Approximate values from a learned model for known or invented materials.

We ran ML-r2SCAN+rVV10 with HSE06 band edges on an antiperovskite Na$_{3}$OCl(100)/perovskite SrBiO$_{3}$(010) junction and found that its barrier height for holes going from Na$_{3}$OCl to SrBiO$_{3}$ is -1.32 eV.
When Li$_{2}$ZnS$_{2}$ [P4$_{2}$/nmc, #137] is calculated with ML-r2SCAN, averaged at 300 K, over all directions, the direction-averaged hole mass is 1.08 m_e.
When La3Y2Hf5Nb10 [Pm] is calculated with ML-r2SCAN, the shear modulus is 25.0 GPa.
When Ca$_{2}$MnF$_{6}$ [P4$_{2}$/mnm, #136] is calculated with ML-r2SCAN+U, the ΔH$_{f}$ is -3.76 eV per atom.